Estimates for ideal, clean interfaces

Within surrogate r2SCAN+rVV10, P-3m1 Ta2C(0001) on R-3c LaAlO3(10-14) (remark: this method failed a lab check: work of separation) is found to have a work of separation (WoS) of 2 J m⁻².